Estimates, from a fitted model

# ML-estimated energy gap [electron volts]; ML-estimated volume per atom [Å^3]; ML-estimated heat conductivity [W/m·K]; ML-estimated static dielectric constant
Ce4Zr3N12 (cerium zirconium nitride) 1.62, 13.11, 6.3, 35.1
Amm2 Pb2N1.88La0.12O7F2 3.75, 14.51, 0.9, 14.6
Ni2Bi2O5 (nickel bismuth oxide) 2.05, 12.73, 2.3, 25.2
Sr3P2S8 3.49, 24.3, 1.3, 10.1
K2TiCu2Te4 (potassium titanium copper telluride) (P4_2/mcm) 1.26, 29.0, 1.0, 10.7
LiPr0.01La0.99O2 (lithium praseodymium lanthanum oxide) 5.34, 13.35, 2.5, 25.3
BiKSO 1.70, 23.4, 1.1, 32.1
Ba3Cr2W0.95P0.05O9 1.90, 13.18, 2.7, 18.4
Ag2SrSnSe4 (silver strontium tin selenide) 1.23, 26.5, 0.49, 13.7
P21 As2CsGeS6 2.55, 26.5, 0.9, 11.4
RbErZnSe3 (rubidium erbium zinc selenide) 2.54, 28.0, 1.2, 11.0
K0.6Na1.4ZnSiO4 5.04, 13.20, 2.1, 7.9
K2La8Se13 (potassium lanthanum selenide) 2.12, 27.1, 1.1, 19.1
Cu1.88Ni0.12P2O7 3.03, 11.00, 3.6, 7.3
Ce0.02Nd0.98ScO3 (cerium neodymium scandium oxide) 5.55, 12.95, 3.3, 24.7
Ba0.04Sr1.96VO4 (barium strontium vanadium oxide) 0.23, 13.31, 2.3, 39.3
Al0.66In0.34N 3.49, 11.91, 20, 10.1
Al2Ag2SnS6 (aluminum silver tin sulfide) 2.37, 22.3, 0.72, 9.6
Cs0.9Na0.1LiSe 3.15, 28.5, 0.8, 8.9
Cs0.3Rb0.7NdHf3S8 1.84, 26.5, 1.2, 18.9
RbLa7O11 (rubidium lanthanum oxide) 5.37, 17.34, 2.0, 23.9
Sb0.03B0.97HSe 2.44, 15.94, 4.9, 6.0
CaBClO2 6.79, 15.00, 3.5, 7.6
Ni0.03Co0.97H2S2 2.27, 13.96, 3.5, 8.2